Estimates, from a fitted model

For each compound: ML-estimated atomic volume Ω [Å³ per atom]; ML-estimated melting point T_m [K]; ML-estimated Debye temperature Θ_D [K]; ML-estimated incompressibility [GPa]
Be0.97Ca0.03B2H8 is 9.55 393 400 13.3
Pt7H4HgI2S3 is 18.05 868 160 57
LaPCu2O6 is 12.01 1588 400 90
Mg3SeO6 is 10.82 1711 610 126
Na6RbB2O6F is 13.07 1158 410 49.5
LiSrGe2 is 23.0 1186 290 43.8
TlBa is 37.3 1107 130 24.0
LuOCl0.8Br0.2 is 17.91 1807 250 56
In2Ba3As6H6O18 is 14.28 1007 280 38.7
YbH2Pd2 is 11.79 1228 250 104
CoNaK2Cl6 is 24.9 701 220 21.8
V3BaLi2O9 is 13.32 1088 360 42.8
ScZnSr2AsO3 is 16.67 1947 370 88
C8H4MgO4 is 10.69 662 390 24.5
Cu6LaS8 (R-3, no. 148) is 18.15 1198 300 79
CsSbBrF3 is 24.6 585 140 13.8
Pb2TaTbO6 is 14.63 1812 310 110
Cd6Nb3Na3Si4O23 is 12.66 1506 410 101
Ga1.95Al0.05O3 is 10.42 1921 560 186
Sr2NdSbO6 is 14.63 2363 440 135
Br11Hg5Rb is 32.7 555 100 14.6
Zr3Si is 20.3 2060 310 115
Rh2CaBa3O9 is 14.52 1703 350 112
Nb6W2O19 (P63/mcm, no. 193) is 12.64 1715 450 148
BaKF3 is 20.4 1324 280 40.1
Mg4As3H5C2SN4 is 14.70 935 330 33.0
OsKSr2O6 (Fm-3m, no. 225) is 14.76 1536 310 86
PrZnBi7Se3S10 is 25.5 1116 200 48.1
NbN9O is 15.23 466 240 15.1
Mg2Sn0.16Si0.84 is 22.0 1290 530 53
Mn3As2H24S6O12 is 11.09 605 320 26.3
NiF5 is 12.08 399 290 20.4